Estimated by a model fitted to DFT

Task: estimate the estimated r2SCAN result for As(O) diffusing via V(O) in charge state -1 in rock-salt MgO.
Answer: migration barrier 4.78 eV

Task: estimate the ML-HSE06 result for Mg at a site normally held by La directly beside one Be atom in an interstitial position in hexagonal La2O3 (remark: shallow levels aren't counted).
Answer: position of the +1/-1 level above the VBM 4.24 eV

Task: estimate the ML-estimated HSE06 result for P_Ti bound to a nearest-neighbour Ti vacancy [-3] in TiO2 (P42/mnm) (rutile).
Answer: migration energy 2.04 eV

Task: estimate the ML-r2SCAN result for migration of interstitial Fe in C (Fd-3m) (diamond-cubic, charge +3).
Answer: hopping barrier for long-range diffusion 1.9 eV